compound; space group; functional; remark; top zone-centre optical mode [1/cm]
Ca2Th3O8; C2/m; ML-r²SCAN; without LO-TO splitting; 588
VMgBaF₆; Pbcn, orthorhombic; ML-r2SCAN+U; without LO-TO splitting; 537